lithium calcium nitride LiCaN in P42/mmc, (1 0 0) facet
functional: ML-DFT (r2SCAN)
surface formation energy: 0.93 J/m2

Co73B11Cr11Al5 glass
functional: ML-DFT (r2SCAN)
remark: a learned potential made the glass; the modulus is about 15% above a fully relaxed glass's
Young's modulus E: 159 GPa

80.2HfO2–7La2O3–12.8SiO2 glass (mol%)
functional: ML-r2SCAN+rVV10
remark: a learned potential made the glass
Young's modulus E: 126 GPa

orthorhombic SrZrO3 (001) covered by Pt2Si (112)
functional: ML-r2SCAN+rVV10 with HSE06 band edges
remark: this method failed a lab check
electron Schottky barrier: 1.76 eV